Estimates, from a fitted model

# ML-estimated lattice constant a [nm]; ML-estimated thermal conductivity [W/(cm K)]; ML-estimated Debye temperature [K]; ML-estimated volume per atom V₀ [Å³]; ML-estimated Young modulus [GPa]
SrAlCuP2 (I4/mmm) 0.407 0.0306 380 19.9 110
CsEu2H3O (I4/mmm) 0.457 0.0183 220 19.5 43
F4Os7Ga6 (Im-3m) 0.535 0.112 280 13.7 190
LuFe4Si0.48Al7.52 (I4/mmm) 0.92 0.124 490 14.6 200
GaAs0.98N0.02 (F-43m) 0.573 0.183 340 22 110
Ba3NdMn2O9 (P6_3/mmc) 0.567 0.0137 370 14.7 130
Sr2Hf (Fd-3m) 0.89 0.058 150 41 27
TbAlAg2 (Fm-3m) 0.69 0.229 210 19.5 69
Dy7Nb3 (P6_3mc) 0.73 0.0437 190 27 64
FeInCrSe4 (I-4) 0.66 0.0171 210 24 54
Nb2VB2 (P4/mbm) 0.592 0.71 700 11.7 450
BaEu6Ti3Bi6H2O26 (P6mm) 0.74 0.0141 330 13.7 130
Hg4As2Br3 (Pa-3) 1.09 0.00494 120 28 30
Ag2InTa5 (I4/mcm) 0.68 0.098 230 18.0 180
SrMgPF (P4/nmm) 0.417 0.0348 410 19.8 90
La0.94Pr0.06Ni0.84Bi2.04 (P4/nmm) 0.495 0.091 190 26 76